ML estimates.

Within ML-r2SCAN, As in the Al matrix (T = 900 K) is found to have a Gibbs free energy of grain boundary segregation of -0.46 eV.

Within ML-r2SCAN, Zn in Pt at 800 K is found to have a Gibbs free energy of grain boundary segregation of 0.02 eV.

C in Rh at 650 K was studied in ML-r2SCAN, where its Gibbs free energy of grain boundary segregation equals -0.75 eV.

Tl in the W matrix (T = 500 K) was studied in ML-r2SCAN, where its Gibbs free energy of grain boundary segregation equals -1.90 eV.

Cl in the Al matrix (T = 800 K) was studied in ML-r2SCAN, where its Gibbs free energy of grain boundary segregation equals -1.39 eV.

Within ML-r2SCAN, La in the Pt matrix (T = 800 K) is found to have a Gibbs free energy of grain boundary segregation of -1.36 eV.

Within ML-r2SCAN, Ba in the Au matrix (T = 800 K) is found to have a Gibbs free energy of grain boundary segregation of -1.58 eV.

I in Ir at 900 K was studied in ML-r2SCAN, where its Gibbs free energy of grain boundary segregation equals -1.75 eV.